CsLaTa2O7 (P4/mmm)
functional: ML-DFT-r2SCAN
remark: without LO-TO splitting
top optical phonon: 931 cm⁻¹

ZnIn2Te4 (I-4)
functional: ML-r2SCAN+rVV10
remark: without LO-TO splitting
top optical phonon: 185 cm⁻¹

BaCa2(AsO4)2 (R-3, No. 148)
functional: ML-DFT-HSE06
remark: without LO-TO splitting
top optical phonon: 874 cm⁻¹

Sc6MoO12 (R-3)
functional: ML-DFT-r2SCAN
remark: without LO-TO splitting
top optical phonon: 810 cm⁻¹